Machine-learning estimates, not calculations

crystal & functional & work of interfacial separation [J/m²] \\
\hline
bcc lithium(110) on bcc chromium(111) & ML-estimated r²SCAN+rVV10 & 2.1 \\
Pm-3m TiTc(110) on P-31c Ti3O(0001) & ML-estimated r²SCAN+rVV10 & 4.9 \\